Values estimated by a neural network for real and hypothetical materials.

Formula, Symmetry, Theory, Estimated E_gap [eV]
AlNb5, Cmmm, ML-r2SCAN+rVV10, 0.00
SnIn2MgN4, P4222, ML-r2SCAN+rVV10, 0.84
FrBBr4, F-43m, ML-r2SCAN+rVV10, 4.57
RbNF6, R-3, ML-DFT (r2SCAN), 3.18
Ta6PtAl2, P-62m, ML-DFT (r2SCAN), 0.00
SnRb2Te3, C2/m, ML-DFT (r2SCAN), 1.13
Y3Ir4Tl2, I4/mmm, ML-DFT (r2SCAN), 0.00
RhSrBa3O6, R-3c, ML-DFT (r2SCAN), 0.12
CdAu2SnSe3S, Cm, ML-r2SCAN+rVV10, 0.35
Nb3Se2S4, P42/n, ML-DFT (r2SCAN), 0.00
Rb2MgCuAs2, Ibam, ML-r2SCAN+rVV10, 0.00
CuScSnS3, Pnma, ML-DFT (r2SCAN), 1.18
Ru3Al2Hf, Cmmm, ML-DFT (PBEsol), 0.00
Pd9Mg2Ca, P4/mmm, ML-DFT (r2SCAN), 0.00
Cr4Zn8Al3Ba9, P1, ML-DFT (r2SCAN), 0.00
Sc2Ce2ZrZn6, C2/m, ML-r2SCAN+rVV10, 0.00